Surrogate-model predictions

rhombohedral GeSb2Te4(0001) covered by trigonal SrGeTeO6(11-22) was studied in surrogate r2SCAN+rVV10, where its work per unit area to separate the interface into two free surfaces equals 0.32 J/m2.
hexagonal Ta4AlC3(0001) covered by tetragonal TiSb2(112) was studied in surrogate r2SCAN+rVV10, where its work per unit area to separate the interface into two free surfaces equals 3.44 J/m2.